Rough figures, taken from calculations and perturbed at random.

Approximate r2SCAN meta-GGA puts the formation energy of a vacancy for the Cu–vacancy pair moving on the Al sublattice in fcc Al at 1.0 eV.
Turning to the Zr–vacancy pair moving on the Ta sublattice in bcc Ta, the approximate r2SCAN meta-GGA formation energy of a vacancy amounts to about 3.62 eV.
Applied to the Zr–vacancy pair moving on the Ru sublattice in hcp Ru, approximate r2SCAN meta-GGA gives the formation energy of a vacancy as about 2.60 eV.
With the approximate r2SCAN meta-GGA functional, the formation energy of a vacancy for the Mo–vacancy pair moving on the Nb sublattice in bcc Nb works out to 2.80 eV.
The value we adopt for the approximate r2SCAN meta-GGA formation energy of a vacancy of the Ta–vacancy pair moving on the Ir sublattice in fcc Ir is about 1.26 eV.
Approximate r2SCAN meta-GGA | the Nb–vacancy pair moving on the Cu sublattice in fcc Cu | formation energy of a vacancy | about 2.0 eV
Property: formation energy of a vacancy; system: the Ti–vacancy pair moving on the Ru sublattice in hcp Ru; approximate r2SCAN meta-GGA value: 2.8 eV.
This section concerns Sn migration by the vacancy mechanism in Ru (P63/mmc, hcp, on Ru's site, paired with a vacancy of Ru), whose formation energy of a vacancy in approximate r2SCAN meta-GGA is about 3.20 eV.
According to approximate r2SCAN meta-GGA, the formation energy of a vacancy for vanadium migration by the vacancy mechanism in Pt (Fm-3m, fcc, on Pt's site, paired with a vacancy of Pt) (remark: In r2SCAN the guest polarises the host, so that the supercell has 14 Bohr magnetons at the lowest form, and 4 at the saddle) equals about 0.4 eV.
Approximate r2SCAN meta-GGA | the In–vacancy pair moving on the Au sublattice in fcc Au | formation energy of a vacancy | about 0.55 eV
Evaluating the formation energy of a vacancy for the Mn–vacancy pair moving on the Ru sublattice in hcp Ru with approximate r2SCAN meta-GGA gives about 2.6 eV.
